Estimated by a model fitted to DFT

At the estimated r2SCAN+rVV10 level, SiS2(100) with a Ti2AlC(0001) overlayer (remark: this method failed a lab check: work of separation) shows a work of separation of 2.5 J/m².
At the estimated r2SCAN+rVV10 level, YB4(001) with a NiSi(001) overlayer shows a work of separation of 3 J/m².
At the estimated r2SCAN+rVV10 level, Fm-3m TiN(100) on Fm-3m HfC(100) shows a work of separation of 1.38 J/m².
At the estimated r2SCAN+rVV10 level, Ba2ZnBi2(011) with an Ir(110) overlayer (remark: this method failed a lab check: work of separation) shows a work of separation of 2.69 J/m².
According to estimated r2SCAN+rVV10, CaMg2N2(0001) with a Fe(111) overlayer (remark: this method failed a lab check: work of separation) has a work of separation of 1.51 J/m².
At the estimated r2SCAN+rVV10 level, CuAu(001) with an Au(110) overlayer shows a work of separation of 3.34 J/m².
At the estimated r2SCAN+rVV10 level, Nb5Se4(100) with a Pt2Ge3(201) overlayer shows a work of separation of 1.46 J/m².
At the estimated r2SCAN+rVV10 level, K2O(110) with a HfSiO4(101) overlayer shows a work of separation of 2.47 J/m².
According to estimated r2SCAN+rVV10, P2/c ScNbO4(110) on Ia-3 Dy2O3(110) has a work of separation of 2.75 J/m².
At the estimated r2SCAN+rVV10 level, Ni2In3(0001) with a Nb3Te(111) overlayer shows a work of separation of 3.35 J/m².
At the estimated r2SCAN+rVV10 level, HfRu(110) with a BaNbO3(100) overlayer shows a work of separation of 2.28 J/m².
At the estimated r2SCAN+rVV10 level, Ca2SiO4(100) with a B(11-20) overlayer shows a work of separation of 2.92 J/m².
According to estimated r2SCAN+rVV10, cubic ZnS(110) with a WC(10-10) overlayer (remark: this method failed a lab check: work of separation) has a work of separation of 0.9 J/m².
According to estimated r2SCAN+rVV10, GaGeTe(0001) with a Ti3Al(10-10) overlayer (remark: this method failed a lab check: work of separation) has a work of separation of 1.73 J/m².
At the estimated r2SCAN+rVV10 level, P63/mmc PdTe(10-10) on P42/nmc HfO2(100) (remark: this method failed a lab check: work of separation) shows a work of separation of 0.44 J/m².
At the estimated r2SCAN+rVV10 level, the Cd(0001)/TaN(10−10) (tungsten carbide structure) interface (remark: this method has passed no lab check, and failed one on pairs that react) shows a work of separation of 0.95 J/m².
At the estimated r2SCAN+rVV10 level, Fm-3m Na2S(111) on P4/nmm LaOF(101) shows a work of separation of 0.44 J/m².
At the estimated r2SCAN+rVV10 level, P21/c MoO2(10-1) on R32 Ni3S2(21-31) shows a work of separation of 0.44 J/m².
At the estimated r2SCAN+rVV10 level, Ta2Te3(20-1) with a TaC(100) overlayer shows a work of separation of 0.87 J/m².
According to estimated r2SCAN+rVV10, ThRh3(111) with a PrH2(110) overlayer has a work of separation of 2.45 J/m².
According to estimated r2SCAN+rVV10, LaNbO4(110) with a LaBi(100) overlayer (remark: this method failed a lab check: work of separation) has a work of separation of 0.8 J/m².
At the estimated r2SCAN+rVV10 level, CdZnTe2(112) [zincblende (110)] with a LiGa(100) overlayer (remark: this method failed a lab check: work of separation) shows a work of separation of 0.85 J/m².
According to estimated r2SCAN+rVV10, I4/mcm TiSb2(112) on Cmc21 Zn2PN3(100) (remark: this method failed a lab check: work of separation) has a work of separation of 1.43 J/m².
At the estimated r2SCAN+rVV10 level, Cmc21 Si2N2O(110) on P-3m1 MgO2H2(0001) shows a work of separation of 1.9 J/m².